Properties predicted by machine learning for known or invented materials (not first-principles results):

Within ML-r2SCAN+rVV10, Ni2CsBi2 in #12 is found to have a bulk elastic modulus of 30.6 GPa. Within ML-r2SCAN, one aluminum and one manganese atom with their lattice sites swapped in Mn2AlSi2 in #65 (charge: 0) is found to have a defect formation energy E_form of a closely spaced antisite pair of 1.49 eV. Within ML-r2SCAN+rVV10, the (10-14) surface of CaTi4Se8 in R-3m is found to have a surface energy σ of 0.44 J m⁻². Within ML-r2SCAN, a neutral Rh vacancy in LaRh4Cu in P-6m2 (Rh-rich) is found to have a ΔE_f of 0.93 eV. Within ML-HSE06, AcNp2O8 in #12 is found to have a predicted band gap of 2.39 eV. Within ML-r2SCAN with HSE06's shift, amorphous tungsten lead oxynitride (Pb/(W+Pb) = 0.37, N/(N+O) = 0.39) (remark: a learned potential made the glass; this method failed a lab check) is found to have a predicted Tauc bandgap E_g of 3.07 eV. Within ML-r2SCAN+rVV10, the (103) surface of MgGa6As4Po4 in P-42m is found to have a surface energy σ of 0.58 J m⁻². Ge2Sb2Te5(0001) on Sr2Ge(100) was studied in ML-r2SCAN+rVV10 with HSE06 band edges, where its VBO (Ge2Sb2Te5 − Sr2Ge) equals -0.18 eV. a-Ge0.05Si0.12Sb0.14Se0.69 was studied in ML-HSE06 (remark: a learned potential made the glass), where its predicted electronic gap not counting tail states equals 2.25 eV. Within ML-r2SCAN+rVV10 with HSE06 band edges, single-layer MoTe2 supported on Al(100) (remark: this method failed a lab check) is found to have an electron barrier height of 0.63 eV. La3InTe5 in #63 was studied in ML-r2SCAN and r2SCAN+rVV10, where its total (electronic + ionic) dielectric constant equals 26.0. PbCd2O4 in #55 was studied in ML-r2SCAN, where its predicted band gap equals 0.36 eV.